Machine-learned estimates follow: all values approximate what the named method would give, and none is a calculation or measurement. Some random noise has been added.

The ML-predicted r2SCAN+rVV10 data give the relaxed work of separation (impurity left on the energetically preferred surface) for Co(0001) on SiO2(101) (α-cristobalite type) with 9.8e14 atoms/cm² of carbon between them (remark: this method failed a lab check: a work of adhesion's change between two substrates) as about 0.20 J m⁻².
The ML-predicted r2SCAN result for the relaxed separation work (lower of the values for leaving the impurity on the film or on the substrate) of the Au(111)/zircon-structured YVO4(100) junction incorporating nitrogen at 1/4 monolayer coverage (remark: not checked against measurements) is about 0.2 J m⁻².
For the relaxed work of separation of AgMg(110) on rhombohedral MoB2-structured MoB2(10-14) with 1.1e15 chlorine atoms per square centimetre trapped beneath the film (remark: this method has passed no lab check, and failed one on pairs that react), ML-predicted r2SCAN+rVV10 yields 0.5 J m⁻².
For the TiAl(101)/X1 oxyorthosilicate-structured La2SiO5(-101) stack with 0.70 ML of nitrogen between the layers (remark: not checked against measurements), the relaxed work of separation expected from ML-predicted r2SCAN is about 0.8 J m⁻².
ML-predicted r2SCAN+rVV10 puts the separation energy per unit area (after relaxation, impurity kept on the side that minimizes the energy) for Bi(0001)/Sc-terminated aluminium diboride-structured ScB2(0001) with sulfur at 4.5 atoms per nm² between film and substrate (remark: this method has passed no lab check, and failed one on pairs that react) at 0.5 J m⁻².
For the work of separation after relaxation for rock salt-structured TiN(001) covered first with sulfur at an areal density of 13.7 nm^-2 and then with Au(001) (remark: this method has passed no lab check, and failed one on pairs that react), the ML-predicted r2SCAN+rVV10 value is 0.60 J m⁻².
The ML-predicted r2SCAN+rVV10 value of the work of separation after relaxation for a film of Ag(001) on C40-structured TaSi2(11-21) with aluminum at an areal density of 8.7 nm^-2 at the interface (remark: this method has passed no lab check, and failed one on pairs that react) is about 2.41 J m⁻².
Turning to Bi(0001)/anti-rutile-structured Ti2N(101) with boron at a dose of 9.7e14 cm^-2 between film and substrate (remark: not checked against measurements), the ML-predicted r2SCAN work of separation (relaxed separated slabs minus the joined interface, per unit area, with the impurity on its preferred side) amounts to 0.9 J m⁻².
Question: For Cu(001) on ruthenium diboride-structured RuB2(110) with an amount of chromium equivalent to 0.57 ML where the two meet (remark: not checked against measurements), what is the relaxed separation work in ML-predicted r2SCAN? Answer: about 3.77 J m⁻².
Within the ML-predicted r2SCAN approximation, the relaxed work of separation (impurity left on the energetically preferred surface) for Pb(111) on rock salt-structured NaCl(001) with chlorine at a dose of 2.4e14 cm^-2 trapped beneath the film (remark: not checked against measurements) takes the value about 0.02 J m⁻².
